Task: estimate the ML-r²SCAN result for iridium dissolved at low concentration in bct In.
Answer: heat of solution from its element 0.75 eV

Q: What does ML-r²SCAN give for aluminum dissolved at low concentration in Pt (#225)?
A: The heat of solution from its element is -2.96 eV.

Q: What does ML-r²SCAN give for germanium dissolved at low concentration in Nb (#229)?
A: The heat of solution from its element is -1.02 eV.

Q: What does ML-r²SCAN give for a dilute Mo solute in Au (I4/mmm)?
A: The heat of solution from its element is 1.40 eV.

Task: estimate the ML-r2SCAN+rVV10 result for zirconium dissolved at low concentration in Bi (#166).
Answer: heat of solution from its element 0.82 eV

Q: What does ML-r²SCAN give for a dilute Ta solute in Ni (P63/mmc)?
A: The heat of solution from its element is -0.96 eV.

Task: estimate the ML-r²SCAN result for titanium dissolved at low concentration in fcc Ag.
Answer: heat of solution from its element 0.60 eV